{"formula": "MgCu3Sc7", "sg": "R-3c", "xc": "ML-DFT (r2SCAN)", "reflectance (450 nm) [%]": 47.7}
{"formula": "CaZn10In", "sg": "Pmmm", "xc": "ML-DFT (r2SCAN)", "reflectance (450 nm) [%]": 76.5}